Estimated by a model fitted to DFT

When a Sr atom occupying a Si lattice site complexed with a Sn atom occupying a Si lattice site in alpha-quartz silicon(IV) oxide [No. 154] is calculated with surrogate HSE06, the E_bind (Sn(Si)⁰ + Sr(Si)²⁺ → (Sn(Si)–Sr(Si))²⁺, energy released on pairing) is 0.53 eV.

When a Sn atom occupying a Si lattice site complexed with an I atom occupying a N lattice site in β-trisilicon tetranitride [No. 176] is calculated with estimated HSE06, the E_bind (EF at the CBM, energy released on pairing) is 0.35 eV.

We ran surrogate HSE06 on B on Zn's site next to Sn on In's site in InGaZnO4 [P2/m] (an ordered alloy) and found that its E_bind (B(Zn)¹⁺ + Sn(In)¹⁺ → (B(Zn)–Sn(In))²⁺, energy released on pairing) is -0.28 eV.

When Cr in an interstitial position complexed with a Ti atom occupying a Ge lattice site in alpha-quartz germanium(IV) oxide [No. 152] is calculated with ML-predicted HSE06, the E_bind (neutral pair from neutral constituents, energy released on pairing) is 0.43 eV.

When an O self-interstitial complexed with a La atom occupying a Hf lattice site in monoclinic hafnium(IV) oxide [No. 14] is calculated with surrogate HSE06, the E_bind (La(Hf)¹⁻ + Oᵢ²⁻ → (La(Hf)–Oᵢ)³⁻, energy released on pairing) is 0.17 eV.

We ran estimated HSE06 on C in an interstitial position complexed with a Te atom occupying an O lattice site in bixbyite diindium trioxide [No. 206] and found that its E_bind (Te(O)⁰ + Cᵢ⁴⁺ → (Te(O)–Cᵢ)⁴⁺, energy released on pairing) is 0.25 eV.

We ran ML-HSE06 on a Si atom occupying a Ga lattice site complexed with a Se atom occupying a P lattice site in zinc blende gallium monophosphide [No. 216] and found that its E_bind (EF at the VBM, energy released on pairing) is -0.62 eV.

When a Sr atom occupying a Sn lattice site complexed with an In atom occupying a Sn lattice site in romarchite (tin(II) oxide) is calculated with ML-estimated HSE06, the E_bind (EF at the VBM, energy released on pairing) is 0.09 eV.